Surrogate-model predictions

- polar orthorhombic HfO2, Mn on the Hf sublattice adjacent to a single Mn interstitial: ML-predicted HSE06 (remark: shallow levels aren't counted) +4/+3 level, VBM-referenced 1.22 eV